This document contains no calculations or measurements, only machine-learned estimates of what each named method would give. Some random noise has been added.

The ML-predicted r2SCAN number for the relaxed interfacial work of separation of the Ti(0001)/rutile-type ZnF2(100) boundary decorated with 1.1e15 atoms/cm² of C (remark: not checked against measurements) is 2.1 J/m².
The ML-predicted r2SCAN value of the interfacial work of separation for the interface between Ag(001) and Sr-ended SrHfO3(010) (orthorhombic perovskite structure) containing an amount of B equivalent to 0.44 ML (remark: not checked against measurements) is 1.6 J/m2.
In this work, the relaxed work of separation (cost per unit area of detaching the film, with the impurity on the more favourable face) for Pb(001) deposited over 3.6 N atoms per square nanometre on WO2(111) (tugarinovite structure) (remark: this method has passed no lab check, and failed one on pairs that react) at the ML-predicted r2SCAN+rVV10 level is 1.1 J/m².
The ML-predicted r2SCAN+rVV10 data give the relaxed separation work (lower of the values for leaving the impurity on the film or on the substrate) for Mo-ended CuAl2-type Mo2B(001) covered first with a sheet density of 1.5e15 P atoms per cm² and then with Mo(110) (remark: this method has passed no lab check, and failed one on pairs that react) as about 3.6 J/m2.
The ML-predicted r2SCAN+rVV10 number for the work of separation of Os(0001)/caesium chloride-type RuSi(110) with 14.3 atoms of O per square nanometre between film and substrate (remark: this method has passed no lab check, and failed one on pairs that react) is 1.33 J/m².
Based on ML-predicted r2SCAN+rVV10, the interfacial work of separation for TiN(001) (rock salt structure) covered first with C at a dose of 4.5e14 cm^-2 and then with Sn(100) (remark: this method has passed no lab check, and failed one on pairs that react) is estimated at about 0.8 J/m2.
For TiAl(101) deposited over C at a coverage of 0.39 ML on Hf-ended SrHfO3(010) (orthorhombic perovskite structure) (remark: this method failed a lab check: a work of adhesion's change between two substrates), ML-predicted r2SCAN+rVV10 gives the relaxed separation work (lower of the values for leaving the impurity on the film or on the substrate) as 1.5 J/m².
The value we adopt for the ML-predicted r2SCAN+rVV10 relaxed film-substrate work of separation of the TiAl(101)/HfO2(-111) (baddeleyite structure) junction incorporating Mg at 2.3 atoms per nm² (remark: this method failed a lab check: a work of adhesion's change between two substrates) is 0.91 J/m².
Method: ML-predicted r2SCAN+rVV10; property: impurity-modified work of separation; structure: the Ca(111)/N-ended ε-Fe2N-type Ta2N(11-21) boundary decorated with N at an areal density of 12.7 nm^-2 (remark: this method has passed no lab check, and failed one on pairs that react); value: 1.1 J/m2.
Modelling Cd(0001) on V-ended VB2(0001) (aluminium diboride structure) with C at a coverage of 0.29 ML between them (remark: this method has passed no lab check, and failed one on pairs that react) with ML-predicted r2SCAN+rVV10, one finds that the interfacial work of separation is 2.0 J/m².
The short answer is that the ML-predicted r2SCAN relaxed work of adhesion for the Au(001)-on-NaCl(001) (rock salt structure) interface carrying a sheet density of 7.7e14 Cl atoms per cm² (remark: not checked against measurements) is 0.1 J/m2.
